Estimated by a model fitted to DFT

{"compound": "TiSi₂(010) (Fddd) on rhombohedral AlF₃(112̄0)", "method": "ML-predicted r2SCAN+rVV10", "remark": "this method failed a lab check: work of separation", "work of separation [J/m²]": 0.66}
{"compound": "hexagonal Co(101̄0) on L12 Ni₃Si(100)", "method": "ML-predicted r2SCAN+rVV10", "work of separation [J/m²]": 4.59}
{"compound": "hexagonal WC(101̄0) on antiperovskite Sr₃BiN(110)", "method": "ML-predicted r2SCAN+rVV10", "remark": "this method failed a lab check: work of separation", "work of separation [J/m²]": 1.37}
{"compound": "orthorhombic CaAg(001) on D022 NbGa₃(112)", "method": "ML-predicted r2SCAN+rVV10", "work of separation [J/m²]": 1.9}
{"compound": "RhSi(001)–Li(110) interface", "method": "ML-predicted r2SCAN+rVV10", "remark": "this method has passed no lab check, and failed one on pairs that react", "work of separation [J/m²]": 2.27}
{"compound": "orthorhombic Pb₃O₄(100) on cubic NaBr(110)", "method": "ML-predicted r2SCAN+rVV10", "work of separation [J/m²]": 0.42}
{"compound": "orthorhombic RuB₂(100) on tetragonal NbTe₄(111)", "method": "ML-predicted r2SCAN+rVV10", "work of separation [J/m²]": 1.73}
{"compound": "P63/m Nb3Te4(10-10) on Fm-3m NaI(110)", "method": "ML-predicted r2SCAN+rVV10", "remark": "this method failed a lab check: work of separation", "work of separation [J/m²]": 0.48}